Estimates, from a fitted model

For each compound: ML-estimated band gap [eV]; ML-estimated bulk modulus [GPa]; ML-estimated shear modulus [GPa]; ML-estimated static dielectric constant; ML-estimated linear thermal expansivity [ppm/K]
B8H10MnN12 (P-1), 3.07 44 27.5 5.5 17
RbAg2Sb3Se6, 1.36 25 11.4 32.1 22
terbium sesquiselenide, 1.77 75 34.3 19.8 13
Na₂Er₀.₆In₁.₄GeSe₆ (Cc), 2.37 24 11.7 10.1 14
InAu₂S₄Cl, 1.62 31 13.5 12.6 17
CsLuZn₀.₅Cd₀.₅S₃, 3.20 31 18.7 10.8 19
K₄Zr₃S₁₄, 2.47 29 15.9 10.7 23
BiSc(FeO3)2, 1.87 150 63 37.7 9